- CaCoGeO4 (space group Pnma), Ge and Co on each other's sites, charge: 0: ML-r2SCAN+U energy to exchange two nearby atoms 2.39 eV
- In4SiSnTe6 (space group No. 5), Sn–Si antisite pair, charge: 0: ML-r2SCAN+rVV10 energy to exchange two nearby atoms 0.37 eV
- HfO3Pb (space group No. 87), Pb–Hf antisite pair, charge: 0: ML-r2SCAN meta-GGA energy to exchange two nearby atoms 2.21 eV
- CoNi2O4 (space group Fd-3m), Ni and Co on each other's sites, charge: 0: ML-r2SCAN+U energy to exchange two nearby atoms 0.43 eV
- Ga3Mg (space group No. 221), Ga–Mg antisite pair, charge: 0: ML-r2SCAN meta-GGA energy to exchange two nearby atoms 0.30 eV
- FeNi2PdSb12 (space group No. 201), Fe–Ni antisite pair, charge: 0: ML-r2SCAN meta-GGA energy to exchange two nearby atoms 0.81 eV
- B2O11Si4 (space group No. 2), B–Si antisite pair, charge: 0: ML-r2SCAN+rVV10 energy to exchange two nearby atoms 0.80 eV
- AlCaCrO4 (space group No. 2), Al–Cr antisite pair, charge: 0: ML-r2SCAN meta-GGA energy to exchange two nearby atoms 0.50 eV
- LaP2Pt2 (space group No. 129), Pt–P antisite pair, charge: 0: ML-r2SCAN meta-GGA energy to exchange two nearby atoms 1.71 eV
- Be3Fr2S4 (space group No. 72), Be–Fr antisite pair, charge: 0: ML-r2SCAN meta-GGA energy to exchange two nearby atoms 4.48 eV
- Co2Fe3Ir7Zn42 (space group No. 16), Ir–Zn antisite pair, charge: 0: ML-r2SCAN meta-GGA energy to exchange two nearby atoms 0.01 eV
- GaSc2Si (space group No. 38), Ga–Sc antisite pair, charge: 0: ML-r2SCAN meta-GGA energy to exchange two nearby atoms 3.50 eV
- BaN2Ti (space group No. 129), Ba–Ti antisite pair, charge: 0: ML-r2SCAN meta-GGA energy to exchange two nearby atoms 4.69 eV
- Co3Si7Y3 (space group No. 38), Co–Si antisite pair, charge: 0: ML-r2SCAN meta-GGA energy to exchange two nearby atoms 1.12 eV
- BiO7Sm3 (space group No. 19), Sm–Bi antisite pair, charge: 0: ML-r2SCAN+U energy to exchange two nearby atoms 1.65 eV
- AgGa3P2Se2 (space group No. 115), Ag–Ga antisite pair, charge: 0: ML-r2SCAN meta-GGA energy to exchange two nearby atoms 1.07 eV
- Cu2KNbS4 (space group No. 40), K–Nb antisite pair, charge: 0: ML-r2SCAN meta-GGA energy to exchange two nearby atoms 4.17 eV
- GeSe2 (space group No. 140), Ge–Se antisite pair, charge: 0: ML-r2SCAN+rVV10 energy to exchange two nearby atoms 2.19 eV
- BIn2Sr4 (space group No. 141), In–Sr antisite pair, charge: 0: ML-r2SCAN meta-GGA energy to exchange two nearby atoms 2.08 eV
- S2SnZn (space group No. 186), Sn–Zn antisite pair, charge: 0: ML-r2SCAN+rVV10 energy to exchange two nearby atoms 1.15 eV
- CeCs3Se8Y3 (space group No. 166), Ce–Y antisite pair, charge: 0: ML-r2SCAN+rVV10 energy to exchange two nearby atoms 0.00 eV
- PtBe (space group P213), Be and Pt on each other's sites, charge: 0: ML-r2SCAN meta-GGA energy to exchange two nearby atoms 2.54 eV
- LuO19Ta7 (space group No. 188), Lu–Ta antisite pair, charge: 0: ML-r2SCAN meta-GGA energy to exchange two nearby atoms 1.91 eV
- F10Se2Sr (space group No. 15), Se–Sr antisite pair, charge: 0: ML-r2SCAN meta-GGA energy to exchange two nearby atoms 2.50 eV
- CaMg9Zn16Se2S24 (space group P1), Ca and Mg on each other's sites, charge: 0: ML-r2SCAN meta-GGA energy to exchange two nearby atoms 0.44 eV
- Dy9Fe3Ga5GeSSe21 (space group No. 107), Dy–Se antisite pair, charge: 0: ML-r2SCAN+rVV10 energy to exchange two nearby atoms 4.88 eV
- Ba3Ir2O9Sr (space group No. 15), Ba–Sr antisite pair, charge: 0: ML-r2SCAN meta-GGA energy to exchange two nearby atoms 1.74 eV
- Al3PtTa2 (space group No. 194), Ta–Pt antisite pair, charge: 0: ML-r2SCAN meta-GGA energy to exchange two nearby atoms 1.79 eV
- Ge7Nb6 (space group No. 166), Nb–Ge antisite pair, charge: 0: ML-r2SCAN meta-GGA energy to exchange two nearby atoms 2.54 eV
- Cd2CuNb2Sn2 (space group No. 225), Cd–Cu antisite pair, charge: 0: ML-r2SCAN meta-GGA energy to exchange two nearby atoms 0.60 eV
- B6Ge (space group No. 166), B–Ge antisite pair, charge: 0: ML-r2SCAN meta-GGA energy to exchange two nearby atoms 1.93 eV
- Ge2NiO6 (space group No. 58), Ni–Ge antisite pair, charge: 0: ML-r2SCAN meta-GGA energy to exchange two nearby atoms 0.20 eV